| Formula | Space group | Theory | m<sub>h</sub> (∥ ab) [m_e] |
|---|---|---|---|
| PbKF<sub>3</sub> | R3c | ML-r²SCAN | 1.78 |
| K<sub>2</sub>RuO<sub>6</sub>H<sub>6</sub> | P312 | ML-r2SCAN+rVV10 | 16.7 |